| crystal | space group | functional | transverse sound velocity [km s⁻¹] |
|---|---|---|---|
| MgSc6Y5 | #65 | ML-DFT-r2SCAN | 2.69 |